Calculated results with some random noise added

α-Al2O3, nearest-neighbour configuration of N occupying one O site and Y at a site normally held by Al | approximate HSE06 | neutral-state association energy -0.04 eV
wurtzite GaN, C at a site normally held by N and an interstitial Li atom side by side | approximate HSE06 | binding energy (positive if they attract) (between neutral defects) 3.11 eV
low quartz (SiO2), S on O's site next to Zr on Si's site | approximate HSE06 | 0/-1 level, VBM-referenced 7.21 eV
InGaAs2, interstitial Pd with charge 0, ordered zinc-blende | approximate r2SCAN | migration barrier (within the (0 0 1) plane) 0.16 eV
InGaZnO4 in P2/m, extra F atom between lattice sites as a nearest neighbour of one Mg atom in place of a host Zn atom, an ordered alloy | approximate HSE06 (remark: Mg_Zn–F_i(+1) can rearrange into a lower defect; Mg_Zn–F_i can rearrange into a lower defect; the host may rearrange around Mg_Zn–F_i(+1)) | +1/0 charge-state transition energy above the VBM 0.41 eV
ZrSiO4 in I41/amd, F hopping via vacancies, zircon-type, on O's site, paired with a vacancy of O, charge +3 | approximate r2SCAN (remark: The r2SCAN search in 324 sites also met a path whose top is at only about 2.3 eV) | migration barrier (in all three dimensions) 2.93 eV
CdTe in F-43m, -1 state of mobile interstitial P, zinc-blende | approximate r2SCAN (remark: In r2SCAN, at the highest saddle, a mostly filled level lies 0.28 eV above the host's conduction edge, so with that method's gap the defect may not hold this charge there) | hopping barrier for long-range diffusion (in all three dimensions) 0.07 eV
BN, +1 state of Br on interstitial sites, zinc-blende | approximate r2SCAN | activation energy for migration (in all three dimensions) 5.33 eV
GaP, He atom at an interstitial site in the 0 charge state, zinc-blende | approximate r2SCAN | hopping barrier for long-range diffusion (in all three dimensions) 0.82 eV
Si in Fd-3m, Ta interstitial in the +1 charge state, diamond-cubic, unpaired electrons: 2 | approximate r2SCAN | migration barrier (in all three dimensions) 2.35 eV
hexagonal La2O3, one H atom in an interstitial position next to Ge on the La sublattice | approximate HSE06 | binding energy evaluated at the host's own trapped hole's level 0.45 eV
wurtzite AlN in P63mc, 1NN complex of the Ga-on-Al substitution with a vacant N site | approximate HSE06 | (+1/0) level measured from the valence band maximum 3.99 eV
bulk 2H-WSe2, mobile interstitial Co carrying total charge +1, unpaired electrons: 2 | approximate r2SCAN | hopping barrier for long-range diffusion (within the (0 0 1) plane) 0.49 eV
rutile SnO2 in P42/mnm, F on O's site next to a vacancy of O | approximate HSE06 | fixed-charge binding energy (q = +1) 0.46 eV
germanium, Ga_Ge-P_Ge pair | approximate HSE06 | binding energy of the 0 complex 0.42 eV
bixbyite In2O3, N_O substitution beside a Hf_In substitution | approximate HSE06 (remark: Hf_In–N_O(+5) has rearranged away from the named sites; Hf_In–N_O(+5) may not be converged; Hf_In–N_O(+3) has rearranged away from the named sites) | +5/+3 level, VBM-referenced 0.84 eV
diamond (C), As in place of one C atom next to P substituting for C | approximate HSE06 (remark: As_C–P_C(0) has rearranged away from the named sites; the host may rearrange around As_C–P_C(0)) | binding energy of the pair in charge state 0 2.19 eV
o-HfO2 in Pca21, C on O's site next to Sr on Hf's site | approximate HSE06 | ε(-3/-4) above the valence band maximum 4.39 eV
zinc-blende GaSb, Si_Sb-H_i complex | approximate HSE06 | E_B (neutral) 2.17 eV
Cu2O in Pn-3m, Na at a site normally held by Cu and the Zn-on-Cu substitution side by side | approximate HSE06 | +1/0 level below the conduction band minimum 0.59 eV
GeO2, +4 state of Si_i, α-quartz | approximate r2SCAN (remark: The lowest form's or the saddle's largest moves, in the smaller cell and then in HSE06, add up to over 0.8 Å, so HSE06's value is less sure) | activation energy for migration (along [0 0 1]) 1.81 eV
monoclinic ZrO2 in P21/c, complex of Si substituting for Zr and La substituting for Zr at nearest-neighbour separation | approximate HSE06 | 0/-1 charge-state transition energy above the VBM 1.14 eV
3C-SiC in F-43m, O at a site normally held by C with the C_Si substitutional defect as its nearest neighbour | approximate HSE06 | stabilization energy of the pair in C_Si(0) + O_C(+2) → C_Si–O_C(+2) 1.49 eV
bixbyite Sc2O3, complex of a F_O substitution and a Mg atom occupying a Sc site | approximate HSE06 | transition level above valence band (+1/0) 0.46 eV
Hf0.5Zr0.5O2 in hafnia's polar orthorhombic form, with Hf and Zr in alternate (001) planes, tungsten atom occupying a hafnium site beside substitutional lanthanum on the hafnium sublattice | approximate HSE06 (remark: some electrons of La_Hf–W_Hf(-4) may be the host's own; some electrons of La_Hf–W_Hf(-5) may be the host's own; La_Hf–W_Hf(-5) may not be converged) | transition level above valence band (-4/-5) 5.67 eV
wurtzite ZnO in P63mc, In replacing a Zn atom next to Sn on the Zn site | approximate HSE06 | pair binding energy for a Fermi level at the conduction band's bottom -0.01 eV
cubic Y2O3 in Ia-3, 1NN complex of a single Al atom replacing Y with a single Al atom replacing Y | approximate HSE06 | pair binding energy (Al_Y(0) + Al_Y(+1) → Al_Y–Al_Y(+1)) 0.73 eV
c-BAs, extra, interstitial H atom paired with a H atom at an interstitial site | approximate HSE06 | binding energy with the Fermi level at mid-gap 2 eV
zinc-blende InP, C on P's site next to Se on P's site | approximate HSE06 | binding energy (positive if they attract) (C_P(-1) + Se_P(+1) → C_P–Se_P(0)) 0.2 eV
cubic AlAs, Si on Al's site next to a vacancy of Al | approximate HSE06 (remark: Si_Al–v_Al can rearrange into a lower defect; v_Al can rearrange into a lower defect) | association energy for Si_Al(+1) + v_Al(-1) → Si_Al–v_Al(0) 0.81 eV
β-Si3N4, nearest-neighbour pair of the Hf-on-Si substitution and B substituting for Si | approximate HSE06 (remark: some electrons of B_Si–Hf_Si(-2) may be the host's own; some electrons of B_Si–Hf_Si(-3) may be the host's own) | position of the -2/-3 level above the VBM 5.41 eV
W in Im-3m, interstitial He diffusion, bcc | approximate r2SCAN | hopping barrier for long-range diffusion (in all three dimensions) 0.76 eV